## LaAlAs₂ (P2₁/c), (110) face, from the bulk band edges
ML-r2SCAN+rVV10 results
ionization energy: 4.24 eV

## LaSbMoCl₃O₄F (P2₁/c), (100) face, from the bulk band edges
ML-HSE06 results
ionization energy: 8.36 eV

## K₄GeSe₄ (Pnma), (101) face, from the bulk band edges
ML-r2SCAN+rVV10 results
ionization energy: 4.20 eV

## Mg2YAg5Se6 (C2/m), (201) surface, from the bulk band edges
ML-HSE06 results
ionization energy: 5.69 eV

## Li2Ag3PuO6 (C2/m), (201) surface, from the bulk band edges
ML-HSE06 results
ionization energy: 6.15 eV

## Ba2CuF6 (I4/mmm), (116) surface, from the bulk band edges
ML-r2SCAN results
ionization energy: 5.70 eV

## Y2Zn(SO4)2·6H2O (P21/c), (100) surface, from the bulk band edges
ML-r2SCAN results
ionization energy: 7.08 eV

## Mg₂GeO₄ (C2/m), (010) face, from the bulk band edges
ML-r2SCAN results
ionization energy: 6.32 eV